# Neural-network predictions for materials that may not exist (not calculations)

- LaSiP3 [Pna2_1], magnesium on the silicon site: ML-r2SCAN+rVV10 with HSE06 band edges (remark: further charges may be stable) ε(0/-) − Ev 0.3 eV
- WS3 [P2_1/c], cobalt on the sulfur site: ML-HSE06 (remark: further charges may be stable) ε(0/-) − Ev 0.8 eV
- SrGeTeO6 [P312], fluorine on the oxygen site: ML-HSE06 (remark: further charges may be stable) ε(0/-) − Ev 3.9 eV
- BiSb7Te12 [C2/m], nitrogen on the tellurium site: ML-HSE06 (remark: further charges may be stable) ε(0/-) − Ev 0.0 eV
- BiBa3As [P2_1/c], potassium on the barium site: ML-r2SCAN with HSE06 band edges (remark: further charges may be stable) ε(0/-) − Ev 0.1 eV
- SnIn2ZnP4 [I-42m], sulfur on the phosphorus site: ML-r2SCAN with HSE06 band edges (remark: further charges may be stable) ε(0/-) − Ev 1.5 eV
- Bi12SiO20 [I23], nickel on the bismuth site: ML-HSE06 (remark: further charges may be stable) ε(0/-) − Ev 0.6 eV
- Ba2Si [Pnma], Ga on Si's site: ML-HSE06 (remark: further charges may be stable) ε(0/-) − Ev 0.3 eV
- In2O3 [R-3c], magnesium on the indium site: ML-r2SCAN with HSE06 band edges (remark: further charges may be stable) ε(0/-) − Ev 1.0 eV
- SnZr3Ra4O12 [P-1], manganese on the oxygen site: ML-r2SCAN with HSE06 band edges (remark: further charges may be stable) ε(0/-) − Ev 3.7 eV
- Ga7BiTe12 [C2/m], chromium on the gallium site: ML-r2SCAN+rVV10 with HSE06 band edges (remark: further charges may be stable) ε(0/-) − Ev 0.6 eV
- BiB3O6 [C2], zirconium on the boron site: ML-r²SCAN (remark: further charges may be stable) ε(0/-) − Ev 4.2 eV
- Sc5Bi3O12 [Ia-3d], nitrogen on the oxygen site: ML-r2SCAN with HSE06 band edges (remark: further charges may be stable) ε(0/-) − Ev 0.9 eV
- Al4Y6O15 [P63/mmc], Hf on Y's site: ML-HSE06 (remark: further charges may be stable) ε(0/-) − Ev 5.2 eV
- Hf2MgO5 [Cmcm], magnesium-on-hafnium antisite defect: ML-r2SCAN with HSE06 band edges (remark: further charges may be stable) ε(0/-) − Ev 1.5 eV
- NbInO4 [P2/c], cadmium on the niobium site: ML-r2SCAN with HSE06 band edges (remark: further charges may be stable) ε(0/-) − Ev 1.5 eV